Rough figures, taken from calculations and perturbed at random

{"formula": "monoclinic ZrO2", "case": "Cl_O-Mg_Zr pair", "xc": "approximate HSE06", "transition level above valence band (-1/-2) [eV]": 5.02}
{"formula": "BeO", "case": "Ge_int, q = +4, wurtzite", "xc": "approximate r2SCAN", "remark": "In r2SCAN another form that isn't compact lies up to 0.2 eV below the one that the barrier counts from", "long-range migration barrier (in all three dimensions) [eV]": 3.14}
{"formula": "zinc-blende ZnS", "case": "0 state of the interstitial Ar atom", "xc": "approximate HSE06", "remark": "The lowest form's or the saddle's largest moves, in the smaller cell and then in HSE06, add up to over 0.8 Å, so HSE06's value is less sure", "migration barrier (in all three dimensions) [eV]": 0.7}
{"formula": "α-quartz SiO2", "sg": "P3221", "case": "As on Si's site next to C on Si's site", "xc": "approximate HSE06", "binding energy (positive if they attract) (between neutral defects) [eV]": 0.27}
{"formula": "diamond-cubic Ge", "sg": "Fd-3m", "case": "nearest-neighbour configuration of one H atom in an interstitial position and Ga on the Ge sublattice", "xc": "approximate HSE06", "binding energy (positive if they attract) (between neutral defects) [eV]": 1.42}
{"formula": "alpha-Al2O3", "sg": "R-3c", "case": "Al vacancy adjacent to La occupying one Al site", "xc": "approximate HSE06", "remark": "La_Al–v_Al(0) can rearrange into a lower defect; the host may rearrange around La_Al–v_Al(0); La_Al–v_Al can rearrange into a lower defect; v_Al can rearrange into a lower defect", "neutral binding energy [eV]": 2.13}
{"formula": "monoclinic HfO2", "sg": "P21/c", "case": "substitutional Sc on the Hf sublattice paired with Sc at a Hf site", "xc": "approximate HSE06", "binding energy (positive if they attract) (Sc_Hf(0) + Sc_Hf(0) → Sc_Hf–Sc_Hf(0)) [eV]": 1.46}
{"formula": "cubic Sc2O3", "case": "nitrogen at an oxygen site beside nitrogen at an oxygen site", "xc": "approximate HSE06", "binding energy of the pair in charge state -2 [eV]": 0.19}
{"formula": "wurtzite GaN", "case": "Mn_Ga-Ga_i pair", "xc": "approximate HSE06", "remark": "Mn_Ga–Ga_i(+2) has rearranged away from the named sites", "association energy for Mn_Ga(-1) + Ga_i(+3) → Mn_Ga–Ga_i(+2) [eV]": 3.99}
{"formula": "wurtzite AlN", "case": "C on N's site next to Li on Al's site", "xc": "approximate HSE06", "remark": "C_N–Li_Al(+4) can rearrange into a lower defect; C_N–Li_Al(+4) may not be converged; C_N–Li_Al can rearrange into a lower defect", "stabilization energy of the pair in C_N(+3) + Li_Al(+1) → C_N–Li_Al(+4) [eV]": 6.01}
{"formula": "4H-SiC", "sg": "P63mc", "case": "As on Si's site next to interstitial N", "xc": "approximate HSE06", "transition level below conduction band (+2/+1) [eV]": 2.53}
{"formula": "HfSiO4", "sg": "I41/amd", "case": "interstitial Al atoms in the +1 charge state, zircon-type", "xc": "approximate r2SCAN", "migration barrier (in all three dimensions) [eV]": 1.42}
{"formula": "HfZrO4", "sg": "Pc", "case": "N-on-O substitution next to Sr substituting for Hf, an ordered alloy", "xc": "approximate HSE06", "location of ε(-1/-3) above the valence band edge [eV]": 2.59}
{"formula": "bulk 2H-MoS2", "case": "vacancy of Mo next to a vacancy of Mo", "xc": "approximate HSE06", "remark": "v_Mo–v_Mo can rearrange into a lower defect", "stabilization energy of the pair in v_Mo(-1) + v_Mo(-1) → v_Mo–v_Mo(-2) [eV]": 2.95}
{"formula": "zinc-blende GaAs", "case": "-1 state of interstitially diffusing F", "xc": "approximate r2SCAN", "migration barrier (in all three dimensions) [eV]": 1.57}
{"formula": "silicon", "case": "nearest-neighbour pair of interstitial Li and a single Zn atom replacing Si", "xc": "approximate HSE06", "ε(0/-1) above the valence band maximum [eV]": 0.44}